{"formula": "junction between KNbO3 and Ba0.5Sr0.5Sn0.5Ti0.5O3 grown on K0.5Ag0.5TaO3(001)", "xc": "an ML model of a dielectric-dependent hybrid + spin-orbit coupling", "remark": "this method failed a lab check", "valence band lineup (KNbO3 measured from Ba0.5Sr0.5Sn0.5Ti0.5O3) [eV]": 0.3}
{"formula": "orthorhombic La3SnSb2 (lanthanum tin antimonide)", "sg": "Immm", "xc": "ML-r2SCAN+rVV10", "shear modulus [GPa]": 24}
{"formula": "hexagonal intermetallic ThZnSn", "sg": "P-62m", "xc": "ML-r2SCAN", "electrical resistivity at 300 K [μΩ·cm]": 63}
{"formula": "Al7Ni7HgPtAu16", "sg": "P4mm", "xc": "ML-r2SCAN", "shear modulus [GPa]": 35}
{"formula": "amorphous La45B26Si18K11 oxide", "xc": "ML-r2SCAN+rVV10", "remark": "a learned potential made the glass", "per-atom formation energy [eV/atom]": -3.3}
{"formula": "a-Al83C8N9 (density 2.655 g/cm³)", "xc": "ML-r2SCAN+rVV10", "remark": "a learned potential made the glass", "per-atom formation energy [eV/atom]": 0.0}
{"formula": "In0.6875Ga0.3125As/CdS on InP(001)", "xc": "ML-HSE06 + spin-orbit coupling", "remark": "this method failed a lab check", "valence band lineup (In0.6875Ga0.3125As measured from CdS) [eV]": 1.4}
{"formula": "graphite/1L BiOCl", "xc": "ML-r2SCAN+rVV10", "unrelaxed interfacial cleavage energy [J m⁻²]": 0.2}
{"formula": "Mg4NbPt5", "sg": "R-3c", "case": "(11-20) surface", "xc": "ML-r2SCAN", "surface energy per unit area [J m⁻²]": 1.5}
{"formula": "SrSn2F6", "sg": "P-1", "case": "(001) surface", "xc": "ML-r2SCAN+rVV10", "surface energy per unit area [J m⁻²]": 0.2}
{"formula": "Ta5Si3 contact on ZnO(10-10)", "xc": "ML-r2SCAN with HSE06 band edges", "remark": "this method failed a lab check", "n-type barrier height [eV]": -0.1}
{"formula": "TiB2", "sg": "Cmc21", "xc": "ML-r2SCAN", "bulk modulus B0 [GPa]": 260}